Machine-learning estimates, not calculations

{"compound": "SiC", "space_group": "P63mc", "system": "+3 state of La on the Si site paired with a Si vacancy, 4H", "method": "estimated r2SCAN", "activation energy for migration [eV]": 4.82}
{"compound": "MgO", "system": "C_O bound to a nearest-neighbour O vacancy carrying total charge +2, rock-salt", "method": "ML-predicted r2SCAN", "activation energy for migration [eV]": 3.04}
{"compound": "GeO2", "system": "Mo on interstitial sites carrying total charge +2, rutile", "method": "ML-r2SCAN", "diffusion barrier [eV]": 1.8}